Surrogate-model predictions (not first-principles results):

[ML-DFT-r2SCAN] AlZn3La in I4mm: C12 = 27 GPa
[ML-DFT-r2SCAN] PaZn2Cs3O6 in P-3m1: C12 = 50 GPa
[ML-DFT-r2SCAN] SnAu2Y2 in P4/mbm: C12 = 71 GPa
[ML-r²SCAN+rVV10] Y2Sc2CSn2 in I4/mmm: C12 = 47 GPa
[ML-DFT-r2SCAN] ZrSc2Ni9GePt5 in R-3m: C12 = 151 GPa
[ML-DFT-r2SCAN] In12IrLa4 in Im-3m: C12 = 38 GPa
[ML-r²SCAN+U] BiNi7V15O45 in P4mm: C12 = 73 GPa
[ML-DFT-r2SCAN] RhCoTi2 in P4/mmm: C12 = 133 GPa